Properties predicted by machine learning for real and hypothetical materials (not first-principles results):

When TiO2-B2O3 glass (30.7 mol% B2O3, balance TiO2) is calculated with ML-r2SCAN with HSE06's shift (remark: a learned potential made the glass; this method failed a lab check), the estimated Tauc gap is 4.21 eV.

When GeO2-TiO2 glass (43 mol% TiO2, balance GeO2) is calculated with ML-r2SCAN with HSE06's shift (remark: a learned potential made the glass; this method failed a lab check), the estimated Tauc gap is 4.56 eV.